Compound, Space group, Case, Method, Remark, Result
TiAl(101) on Li2O(110) (antifluorite structure), -, -, ML-r2SCAN+rVV10 with HSE06 band edges, -, n-type Schottky barrier 2.71 eV
calcium zinc nitride CaZn2N2, "I41/amd, No. 141", temperature: 300, ML-DFT (r2SCAN), -, "directionally averaged lattice thermal conductivity κ_l at room temperature for a monoisotopic composition (Peierls–Boltzmann equation, r2SCAN) 5.2 W/mK"
ZrAg intermetallic, "P4/nmm, No. 129", -, ML-PBEsol with spin–orbit coupling, -, electrical resistivity at 300 K 16.8 μΩ-cm
bismuth manganese tin oxide BiMn2SnO6, "P1, No. 1", (201) slab, ML-RPBE, -, RPBE-calculated adsorption energy E_ads for CO -0.38 eV
NiTe2(0001) [P-3m1] on Ge2Sb2Te5(0001) [P-3m1], -, -, ML-r2SCAN+rVV10 with HSE06 band edges, this method failed a lab check, n-type Schottky barrier 0.16 eV
MgSc2(P2O7)2, P21/c, -, ML-r2SCAN+U and HSE06, -, high-frequency dielectric constant ε_∞ 2.65
potassium hexachloromanganate(IV), "Fm-3m, No. 225", -, ML-r2SCAN+U, without LO-TO splitting, highest optical phonon frequency at Γ 348 1/cm
K4Sn2Si3O12, "Cmcm, No. 63", "(010) slab, from the bulk band edges", ML-hybrid DFT (HSE06), -, E_vac − E_VBM 5.30 eV
calcium zirconium boride CaZrB4, "P6/mmm, No. 191", -, "ML-r2SCAN, quasi-harmonic to first order", -, average linear CTE at room temperature (r2SCAN) 6.7 10⁻⁶/K
Ba2CoAg, Fm-3m, (111) surface, ML-DFT-PBEsol, -, surface energy per unit area 0.41 J m⁻²
Ra(110) [Im-3m] deposited on GeS(100) [Pnma], -, -, ML-r2SCAN+rVV10, this method failed a lab check, work per unit area to separate the interface into two free surfaces 1.17 J m⁻²
thallium nickel fluoride TlNiF3, "P63/mmc, No. 194", -, ML-r2SCAN+U, -, bulk modulus B 74 GPa
praseodymium silver selenide PrAg3Se3, "R-3, No. 148", (11-23) slab, ML-DFT (r2SCAN), 4f levels left out, E_vac − E_VBM 5.19 eV
Be3Al2Cu3Ge3As3N14, "P-1, No. 2", -, ML-DD-RSH-CAM with spin-orbit coupling, -, predicted E_g 3.35 eV
VN/AlGaN2(10-10) Schottky contact, -, -, ML-r2SCAN with HSE06 band edges, this method failed a lab check, n-type Schottky barrier 1.93 eV
β-Al0.25In0.25Ga1.5O3/β-AlIn0.25Ga0.75O3 on β-Ga2O3(010), -, -, an ML model of a dielectric-dependent hybrid with spin–orbit coupling, this method failed a lab check, CBO (second layer relative to the first layer) 0.63 eV